ML estimates for real and hypothetical materials:

When Cs2Hg6Cl8O11 (No. 2) (absolute temperature 300 K) is calculated with ML-DFT (r2SCAN), the coherence contribution to lattice thermal conductivity in percent is 38.7.
When Y2GaIrO7 (C2) is calculated with ML-r2SCAN+U, the 66 component of the elastic stiffness tensor in Voigt notation is 58.9 GPa.
When SnGeTeS (P-1) is calculated with ML-r2SCAN and PBEsol+U, the intensity of the strongest infrared line is 603 km/mol.
We ran ML-r2SCAN+rVV10 on ErH2Br (R-3m) and found that its m_h* (ab plane) is 0.140 m_e.